Fm-3m Pt(111) on I4/mmm Bi2O2Se(112), fit 4 by ML-r2SCAN+rVV10 (remark: this method failed a lab check) → work of separation per unit area 1.50 J m⁻²
CuNbO2 [P-3m1] by ML-DD-r2SCANH with spin-orbit coupling → estimated band gap E<sub>g</sub> 0.83 eV
amorphous Si38Y26Mg24Ti12 oxide by ML-r²SCAN (remark: a learned potential made the glass) → formation energy per atom (ΔE<sub>f</sub>) -3.21 eV atom⁻¹
AlIn in contact with a-SiO<sub>2</sub> by ML-r²SCAN (remark: a learned potential made the glass; this method failed a lab check) → WF_eff 3.98 eV
GaMg<sub>2</sub>N<sub>4</sub>Sb [Pmn2<sub>1</sub>], Cu interstitial by ML-r2SCAN with HSE06 band edges (remark: further charges may be stable) → donor level (0/+1) above E<sub>v</sub> 2.61 eV
Ir<sub>5</sub>Ti<sub>4</sub>Y [P4/mmm] by ML-r²SCAN → Drude plasma frequency 3.99 eV
Al<sub>2</sub>BiSe<sub>4</sub> [P4/nnc], neutral vacancy on the Se sublattice, Se-rich chemical potentials by ML-r2SCANh → ΔE<sub>f</sub> 3.45 eV
C<sub>15</sub>H<sub>11</sub>F<sub>2</sub>N<sub>3</sub>Zn [C2/c] by ML-HSE06 → estimated band gap E<sub>g</sub> 3.96 eV
amorphous SiO2/HfO2 with an oxide layer of 75% Lu and 25% Sn by ML-r²SCAN (remark: a learned potential made the glass; this method failed a lab check; the HfO2 is largely crystalline) → shift in threshold voltage -0.201 V
Br<sub>2</sub>La<sub>2</sub>O<sub>7</sub>Sb<sub>2</sub> [C2/m] by ML-HSE06 → estimated band gap E<sub>g</sub> 2.83 eV
TiB<sub>2</sub> (0001) on a Bi<sub>2</sub>Te<sub>2</sub>S (0001) substrate by ML-r2SCAN+rVV10 with HSE06 band edges (remark: this method failed a lab check) → n-type Schottky barrier height -0.75 eV
amorphous Zn<sub>0.37</sub>Ge<sub>0.33</sub>Ga<sub>0.3</sub>O<sub>1.48</sub> by ML-r2SCAN+rVV10 (remark: a learned potential made the glass) → formation energy per atom (E<sub>form</sub>) -1.77 eV atom⁻¹
Mg(0001) on Ca-ended CaSnO3(010) (orthorhombic perovskite structure) by ML-r2SCAN+rVV10 (remark: this method failed a lab check) → interface separation energy 0.92 J m⁻²
amorphous Co78Si14P8 by ML-r²SCAN (remark: a learned potential made the glass) → formation energy per atom (E<sub>form</sub>) -0.09 eV atom⁻¹
SnY3Ag4 [P4/mmm], neutral Sn vacancy, Sn-rich by ML-r²SCAN → ΔE<sub>f</sub> 2.41 eV
Au<sub>2</sub>MoTi<sub>2</sub> [P2<sub>1</sub>/m] by ML-r²SCAN → bulk modulus B 165 GPa
Bi<sub>4</sub>IrW [P-1] by ML-r2SCAN+D4 → estimated band gap E<sub>g</sub> 0.00 eV
NaCl·2H<sub>2</sub>O [P2<sub>1</sub>/c] by ML-r2SCAN+rVV10 → formation enthalpy -1.30 eV atom⁻¹
AlPtTi<sub>2</sub> [P4/mmm] by ML-r²SCAN → estimated band gap E<sub>g</sub> 0.00 eV
Cs<sub>2</sub>Se<sub>3</sub> [Cmc2<sub>1</sub>], (001) surface by ML-r2SCAN+rVV10 → surface energy σ 0.26 J m⁻²
BaMgO<sub>3</sub> [P6<sub>3</sub>/mmc], migration of the Ba vacancy, ion charge: 2, path: the easiest by ML-r2SCAN+U on a learned potential's paths → migration energy ΔE<sub>m</sub> 2.72 eV
CuSe<sub>5</sub>Sn<sub>4</sub>Te<sub>2</sub> [R-3] by ML-r2SCAN+rVV10 → bulk modulus B 36.6 GPa
Ca<sub>5</sub>Cd<sub>2</sub>O<sub>7</sub>SeZn [Pnma] by ML-r²SCAN → bulk modulus B 105 GPa
Eu<sub>2</sub>O<sub>16</sub>PbRhTi<sub>4</sub> [P2<sub>1</sub>/c] by ML-r2SCAN+U → formation enthalpy -2.59 eV atom⁻¹
Fe<sub>2</sub>Ge<sub>3</sub>O<sub>9</sub>Zn<sub>4</sub> [P-1], temperature: 300 by ML-r2SCAN+rVV10 → isotopically pure average lattice thermal conductivity at 300 K (r2SCAN, BTE) 4.7 W/(m·K)
Hf<sub>6</sub>NP<sub>8</sub>Ta<sub>2</sub>Ti<sub>4</sub> [P4<sub>2</sub>/mnm] by ML-r²SCAN → estimated band gap E<sub>g</sub> 0.00 eV
AuCrTc<sub>2</sub> [Cmcm], (131) surface by ML-r²SCAN → surface energy σ 2.02 J m⁻²
Se<sub>4</sub>Sn<sub>3</sub>Sr [Pm-3m], (111) surface by ML-r²SCAN → electron work function 3.71 eV
O<sub>12</sub>Pd<sub>2</sub>Th<sub>5</sub> [Cmmm] by ML-r²SCAN → formation enthalpy -3.27 eV atom⁻¹
As<sub>14</sub>K<sub>2</sub>Ru<sub>20</sub>Y<sub>3</sub> [P-6m2] by ML-r²SCAN → Drude plasma frequency 2.44 eV
MnI<sub>3</sub> homobilayer by ML-r2SCAN+rVV10 (remark: this method failed a lab check) → separation energy per unit area 0.244 J m⁻²
CdTe [F-43m], Cd migration by the vacancy mechanism, charge: 2, path: the easiest by ML-r2SCAN+rVV10 on a learned potential's paths → migration energy ΔE<sub>m</sub> 0.92 eV